Machine-learning estimates, not calculations

According to surrogate r2SCAN+rVV10, NbN(10-10) (P-6m2)/Ni3Sn4(100) (C2/m) has a work of separation (WoS) of 2 J/m^2. According to surrogate r2SCAN+rVV10, TiO2(110) (P4_2/mnm)/PbO(100) (Pbcm) has a work of separation (WoS) of 0.37 J/m^2. At the surrogate r2SCAN+rVV10 level, Pm-3m KMgF3(100) on Ima2 Ba2In2O5(100) shows a work of separation (WoS) of 0.93 J/m^2. At the surrogate r2SCAN+rVV10 level, RbHoS2(0001) (R-3m)/NiCl2(0001) (R-3m) shows a work of separation (WoS) of 0.19 J/m^2. At the surrogate r2SCAN+rVV10 level, Fm-3m Na2Te(110) on P21/c As2Se3(010) shows a work of separation (WoS) of 0.3 J/m^2. At the surrogate r2SCAN+rVV10 level, BaMg2Sb2(0001) (P-3m1)/SrCuAs(0001) (P6_3/mmc) shows a work of separation (WoS) of 1.25 J/m^2. At the surrogate r2SCAN+rVV10 level, I4/mcm KInTe2(211) on Cmcm CaPtO3(011) shows a work of separation (WoS) of 1.14 J/m^2. At the surrogate r2SCAN+rVV10 level, Ir(001) on RhSi(110) (FeSi structure) (remark: this method has passed no lab check, and failed one on pairs that react) shows an interfacial cleavage energy of 4.43 J/m^2. According to surrogate r2SCAN+rVV10, Pbcn FeAl3Si2(001) on Pm-3m PdCu3(100) has a work of separation (WoS) of 3.76 J/m^2. At the surrogate r2SCAN+rVV10 level, Hf3Si2(100) (P4/mbm)/HfO2(010) (Pbca) (remark: this method failed a lab check: work of separation) shows a work of separation (WoS) of 2.64 J/m^2. At the surrogate r2SCAN+rVV10 level, Pnnm RuSb2(110) on F-43m BP(110) shows a work of separation (WoS) of 1.88 J/m^2. At the surrogate r2SCAN+rVV10 level, Cr5B3(001) (I4/mcm)/PtSb(10-10) (P6_3/mmc) shows a work of separation (WoS) of 3.29 J/m^2. At the surrogate r2SCAN+rVV10 level, R-3m PtCoO2(0001) on C2/m TaTe2(20-1) shows a work of separation (WoS) of 2.53 J/m^2. At the surrogate r2SCAN+rVV10 level, Y2BiO2(101) (I4/mmm)/Ag2BaSnSe4(001) (I222) (remark: this method failed a lab check: work of separation) shows a work of separation (WoS) of 1.09 J/m^2. At the surrogate r2SCAN+rVV10 level, BP(100) (F-43m)/MgTa2O6(100) (P4_2/mnm) shows a work of separation (WoS) of 1.83 J/m^2. At the surrogate r2SCAN+rVV10 level, CdS(111)A (F-43m)/CaAgP(10-10) (P-62m) shows a work of separation (WoS) of 1.52 J/m^2. At the surrogate r2SCAN+rVV10 level, Ia-3 Pr2O3(100) on I4/mmm Ba2ZrS4(001) shows a work of separation (WoS) of 0.9 J/m^2. At the surrogate r2SCAN+rVV10 level, Cmcm ScSi(111) on Cc Cu2SiSe3(010) (remark: this method failed a lab check: work of separation) shows a work of separation (WoS) of 1.52 J/m^2. At the surrogate r2SCAN+rVV10 level, ScPt(111) (Pm-3m)/SiS2(100) (Ibam) (remark: this method failed a lab check: work of separation) shows a work of separation (WoS) of 0.56 J/m^2. At the surrogate r2SCAN+rVV10 level, Mo3Ga(110) (Pm-3n)/Co2Si(001) (Pnma) shows a work of separation (WoS) of 4.91 J/m^2. According to surrogate r2SCAN+rVV10, OsAl2(001) (I4/mmm)/AgCd2GaS4(100) (Pmn2_1) has a work of separation (WoS) of 1.5 J/m^2. At the surrogate r2SCAN+rVV10 level, PaAs2(001) (P4/nmm)/HgF2(111) (Fm-3m) (remark: this method failed a lab check: work of separation) shows a work of separation (WoS) of 2.61 J/m^2. At the surrogate r2SCAN+rVV10 level, the W(110)/Sn-terminated CaSnO3(010) interface (remark: this method failed a lab check: a work of adhesion's change between two substrates) shows an interfacial cleavage energy of 3.15 J/m^2. According to surrogate r2SCAN+rVV10, MgGeAs2(100) (I-42d)/InS(101) (Pnnm) has a work of separation (WoS) of 0.83 J/m^2.